Approximate values: calculated results with some random noise added.

When sample 6 of the interface between amorphous Ti0.50(Si,Ge)0.50 and the underlying Si0.5Ge0.5 with P-for-Ge substitution in the film (site 6, adjacent to 5 Ti and 2 Si) is treated with approximate HSE06 (VASP, unrelaxed, k points: 2), the electron barrier height shift is about -0.10 eV.
As for an amorphous Ti0.33(Si,Ge)0.67 contact on Si0.5Ge0.5 (sample 4) with the Ge atom at site 4 of layer 2 (coordinated to 1 Ti, 3 Ge and 1 Si) replaced by Sn, the electron barrier height shift with approximate HSE06+SOC comes out at -0.1 eV.
The approximate HSE06 prediction for the (+2/0) level relative to the valence band maximum of F on C's site next to Ga on Si's site in 4H-SiC (P63mc) is 1.97 eV.
The relative energy of the most stable configuration found at 3.89 Å separation (q = +1, closest pair set to zero) for the complex formed by a C substitutional on N and an O vacancy (CN–VO) in sinoite (disilicon dinitride oxide), according to approximate r2SCAN, is 1.76 eV.
Estimated metastable (−1/−2) level's depth below the conduction band minimum for the complex formed by a P substitutional on Si and an Y substitutional on Hf (PSi–YHf) in zircon-type hafnium orthosilicate (approximate HSE06): about 2.13 eV.
Density functional theory with approximate r2SCAN+rVV10 puts the ideal work of separation (unrelaxed) for 1L WSe2 contacted by IrO2(110) at 0.88 J m-2.
Evaluating the binding energy E_b (neutral defects, energy cost of separating the pair) for the complex formed by a Ga substitutional on Si and the C self-interstitial (Ga_Si–C_i) in 4H-carborundum (P6_3mc) with approximate HSE06 gives about 1.80 eV.
